ML estimates for possibly hypothetical materials

Within ML-r²SCAN+rVV10, a silver zinc tin sulfide (001)/gallium antimonide (110) stack is found to have an interface dipole of 0.36 eV.

a hexagonal gallium nitride (10-10)/barium fluoride (111) stack, fit 4 was studied in ML-r²SCAN+rVV10, where its interface dipole equals 1.65 eV.